Machine-learning estimates, not calculations

surrogate hybrid DFT (HSE06) gives Ca on Sn's site next to interstitial vanadium (V, which isn't a vacancy) in rutile SnO2 (P42/mnm) a binding energy (positive if they attract) (Ca_Sn(-2) + vanadium_i(+3) → Ca_Sn–vanadium_i(+1)) of 3.39 eV. estimated hybrid DFT (HSE06) gives a silicon atom occupying an oxygen lattice site neighboring a magnesium atom occupying a zinc lattice site in zinc oxide a binding energy (positive if they attract) (Mg_Zn(0) + Si_O(0) → Mg_Zn–Si_O(0)) of -0.36 eV. ML-hybrid DFT (HSE06) gives a beryllium interstitial defect neighboring a nitrogen atom occupying an oxygen lattice site in c-indium oxide a binding energy (positive if they attract) (N_O(+2) + Be_i(+2) → N_O–Be_i(+4)) of -1.1 eV. ML-predicted hybrid DFT (HSE06) predicts that a hydrogen interstitial defect neighboring a phosphorus atom occupying a gallium lattice site in gallium nitride has a binding energy (positive if they attract) (between neutral defects) of 2.23 eV.